Values estimated by a neural network for possibly hypothetical materials (not calculations)

Calculations on a neutral Ge vacancy in Ca2AuGe (P21/m) with ML-r2SCAN yield a vacancy-induced Δμ_tot of 0.00 Bohr magnetons.